A fitted model's guesses for materials that may not exist

amorphous lanthanum hafnium zirconium oxynitride (Hf/(La+Hf+Zr) = 0.36, Zr/(La+Hf+Zr) = 0.15, N/(N+O) = 0.46) by ML-r²SCAN with HSE06's shift (remark: a learned potential made the glass; this method failed a lab check) → estimated Tauc gap 3.11 eV